Estimates for ideal, clean interfaces

formula & theory & remark & work of separation per unit area [J/m²] \\
\hline
trigonal Ag₂F (101̄0)/tetragonal InGaSb₂ (100) [zincblende (110)] junction & estimated r2SCAN+rVV10 & this method failed a lab check: work of separation & 0.97 \\
Pnma Ru2Si(001) on I41md NbAs(103) & estimated r2SCAN+rVV10 & - & 2.98 \\